Estimates, from a fitted model

Columns: ML-estimated fundamental gap [electron volts]; ML-estimated thermal conductivity [W/(m K)]; ML-estimated Debye θ [kelvins]
Cs₂Hg₃S₈Sn₂: 2.6, 0.489, 147
BaFeLaO₆Si: 2.6, 3.03, 428
monoclinic Ga₀.₉In₀.₁Te [C2/m]: 1.5, 3.01, 175
GeHf₃Se₁₃Tl₆Zn₃: 1.6, 0.439, 160
Br₃Cs: 2.5, 0.390, 98.6
Mn₀.₅Cu₀.₅F₂: 3.8, 3.12, 366
Bi₄O₉Sr₃: 2.8, 1.43, 242
MnO₀.₉F₀.₁: 4.2, 4.78, 476
H₉Rb₂Re: 5.5, 1.65, 204
MnBi₁.₅Zn₀.₅S₄: 1.2, 0.88, 221
ZrTi₀.₈Bi₀.₂O₄: 3.4, 2.25, 499
Br₆TeTi₂: 1.5, 1.00, 136
hexagonal Mo₀.₀₅W₀.₉₅S₂ [P6₃/mmc]: 2.0, 98, 257
CsGa₅S₁₂Zn₄: 3.4, 1.96, 281
CaMnO₂: 3.7, 5.3, 548
Ba₂CoO₃.₉₄S₀.₀₆: 1.3, 1.56, 298
orthorhombic HoS₃Sc [Pnma]: 2.2, 1.55, 321
GdK2ClO5: 4.9, 1.39, 279
La3NiAlS7: 1.9, 1.30, 289
Zn₂Ge₀.₈₅Sn₀.₁₅Se₄: 2.0, 2.25, 246
Rb₁.₉Cs₀.₁NbCl₆: 1.6, 0.63, 152
F₃Mn₂: 7.3, 3.71, 388
Ga₂Rb₂S₅: 3.0, 1.27, 205
Bi₂Se₇Zr₂: 0.67, 1.26, 188
Ge₂S₄Te: 2.4, 1.65, 212
tetragonal K₀.₄₈Na₀.₅₂Ag₂PSe₄ [I4̄2m]: 2.2, 0.379, 175
Si₀.₉₂Ge₀.₀₈O₂: 7.9, 4.28, 558
As₄B₃In₅PSb₃: 0.57, 3.44, 276
CsMnBr₂.₈Cl₀.₂: 4.4, 0.54, 132
As₃Ca₉Cl₁₀NZn₂: 2.3, 1.37, 296
AsRb₃Se₁₁Zr₂: 1.6, 0.63, 172
Cd₀.₀₅Hg₀.₉₅Te: 0.16, 1.18, 139